Surrogate-model predictions

1. cubic GaAs (gallium arsenide) (No. 216), diffusion of the Ba_{Ga}-v_{Ga} complex, zinc-blende, charge state -4: ML-HSE06 migration barrier 2.49 eV
2. La2O3 (P-3m1), Nb migration by the interstitial mechanism, hexagonal, charge +5: surrogate r2SCAN migration barrier 1.68 eV
3. tetragonal ordered In0.5Ga0.5As (No. 115), Cr hopping between interstitial positions, ordered zinc-blende, charge state +3: ML-r2SCAN migration barrier 1.09 eV
4. orthorhombic TiSi2 (titanium disilicide) (No. 70), diffusion of the Ag_{Si}-v_{Si} complex, C54: ML-predicted r2SCAN migration barrier 1.3 eV
5. hexagonal AlN (aluminum nitride) (No. 186), Se hopping between interstitial positions, wurtzite, charge state 0: surrogate r2SCAN migration barrier 1.29 eV
6. cubic AlAs (aluminum arsenide) (No. 216), P hopping between interstitial positions, zinc-blende, charge state -1: ML-estimated r2SCAN migration barrier 0.94 eV
7. cubic Y3Al5O12 (YAG) (No. 230), Ru hopping between interstitial positions, garnet, charge state +1: ML-r2SCAN migration barrier 0.97 eV
8. tetragonal TiO2 (titanium dioxide) (No. 136), Mn hopping between interstitial positions, rutile, charge state +1: ML-r2SCAN migration barrier 0.93 eV
9. hexagonal BeO (beryllium oxide) (No. 186), Sb hopping between interstitial positions, wurtzite, charge state +5: ML-predicted r2SCAN migration barrier 4.15 eV
10. hexagonal MoS2 (molybdenum disulfide) (No. 194), W hopping between interstitial positions, bulk 2H, charge state +2: ML-predicted r2SCAN migration barrier 1.27 eV
11. cubic ZnSe (zinc selenide) (No. 216), diffusion of the Si_{Zn}-v_{Zn} complex, zinc-blende, charge state 0: surrogate HSE06 migration barrier 1.97 eV
12. Ge (Fd-3m), Si migration by the interstitial mechanism, diamond-cubic, charge +1: ML-predicted r2SCAN migration barrier 0.73 eV
13. tetragonal SnO2 (tin dioxide) (No. 136), Br hopping between interstitial positions, rutile, charge state +1: ML-estimated r2SCAN migration barrier 0.54 eV
14. hexagonal WSe2 (tungsten diselenide) (No. 194), Mo hopping between interstitial positions, bulk 2H, charge state +3: ML-predicted HSE06 migration barrier 1.74 eV
15. hexagonal ZnO (zinc oxide) (No. 186), Ti hopping between interstitial positions, wurtzite, charge state +4: surrogate r2SCAN migration barrier 1.47 eV
16. hexagonal SiC (silicon carbide) (No. 186), S hopping between interstitial positions, 4H, charge state -2: surrogate r2SCAN migration barrier 1.49 eV
17. InP (F-43m), Re migration by the vacancy mechanism, zinc-blende, on In's site, paired with a vacancy of In, charge -1: surrogate r2SCAN migration barrier 2.17 eV
18. tetragonal ZrO2 (zirconia) (No. 137), diffusion of the Ge_{Zr}-v_{Zr} complex, tetragonal, charge state -4: ML-estimated r2SCAN migration barrier 2.74 eV
19. orthorhombic Si2N2O (disilicon dinitride oxide) (No. 36), Ta hopping between interstitial positions, orthorhombic, charge state +3: ML-predicted r2SCAN migration barrier 1.26 eV
20. cubic GaSb (gallium antimonide) (No. 216), diffusion of the Ta_{Ga}-v_{Ga} complex, zinc-blende, charge state -2: estimated r2SCAN migration barrier 1.88 eV
21. SiO2 (P3221), As migration by the interstitial mechanism, α-quartz, charge 0: estimated r2SCAN migration barrier 0.6 eV
22. LaAlO3 (R-3c), vanadium migration by the interstitial mechanism, rhombohedral, charge +2: ML-HSE06 migration barrier 1.93 eV
23. BAs (F-43m), Ni migration by the vacancy mechanism, zinc-blende, on B's site, paired with a vacancy of B, charge 0: surrogate r2SCAN migration barrier 3.4 eV
24. Ag (Fm-3m), F migration by the interstitial mechanism, fcc: estimated r2SCAN migration barrier 0.33 eV